Rough figures, taken from calculations and perturbed at random

formula  space group  case  functional  remark  result
Cu₂O (red copper oxide)  Pn3̄m, no. 224  Cl(O)-Na(Cu) complex  approximate DFT-HSE06  Cl_O–Na_Cu(-1) has rearranged away from the named sites; the host may rearrange around Cl_O(-1)  complex binding energy (positive = bound) for Fermi level at the conduction band minimum 0.17 eV
alpha-Al2O3  R-3c  N on O's site next to Zn on Al's site  approximate DFT-HSE06  the host may rearrange around N_O–Zn_Al(+3)  complex binding energy (positive = bound) for N(O)••• + Zn(Al)× → (N(O)-Zn(Al))••• 2.26 eV
ordered Hf₀.₅Zr₀.₅O₂  Pc, no. 7  Y(Zr)-V(O) complex, an ordered alloy  approximate DFT-HSE06  -  complex binding energy (positive = bound) for Y(Zr)′ + V(O)•• → (Y(Zr)-V(O))• 0.98 eV
sinoite (disilicon dinitride oxide)  -  Al(Si)-F(O) complex  approximate DFT-HSE06  -  complex binding energy (positive = bound) for Al(Si)′ + F(O)• → (Al(Si)-F(O))× 1.73 eV
GaP (gallium monophosphide)  -  Mg(Ga)-Zn(Ga) complex  approximate DFT-HSE06  -  complex binding energy (positive = bound) for Mg(Ga)′ + Zn(Ga)′ → (Mg(Ga)-Zn(Ga))′′ -0.8 eV
GaAs (gallium monoarsenide)  -  C(As)-Hᵢ complex  approximate DFT-HSE06  -  complex binding energy (positive = bound) for neutral pair from neutral constituents 3.06 eV
h-boron nitride  P6₃/mmc, no. 194  N(B)-Hᵢ complex  approximate DFT-HSE06  some electrons of N_B–H_i(-3) may be the host's own; N_B–H_i(-3) may not be converged; the host may rearrange around N_B(-1)  complex binding energy (positive = bound) for N(B)′ + Hᵢ′ + e⁻ → (N(B)-Hᵢ)′′′ 1.83 eV
monoclinic hafnium(IV) oxide  -  S(O)-Y(Hf) complex  approximate DFT-HSE06  a level of S_O–Y_Hf may be missing  complex binding energy (positive = bound) for neutral pair from neutral constituents 2.6 eV
AlN (aluminium nitride)  -  S(N)-S(N) complex  approximate DFT-HSE06  -  complex binding energy (positive = bound) for S(N)× + S(N)× → (S(N)-S(N))× -0.1 eV
zinc-blende SiGe  F-43m  Sb on Si's site next to a vacancy of Si, an ordered alloy  approximate DFT-HSE06  Sb_Si–v_Si(0) can rearrange into a lower defect; Sb_Si–v_Si can rearrange into a lower defect  complex binding energy (positive = bound) for neutral pair from neutral constituents 1.35 eV
β-gallium sesquioxide  -  S(O)-Hᵢ complex  approximate DFT-HSE06  -  complex binding energy (positive = bound) for S(O)× + Hᵢ• → (S(O)-Hᵢ)• 0.37 eV
ZnO (zinc monoxide)  -  Cl(O)-V(O) complex  approximate DFT-HSE06  -  complex binding energy (positive = bound) for Fermi level at the conduction band minimum 0.29 eV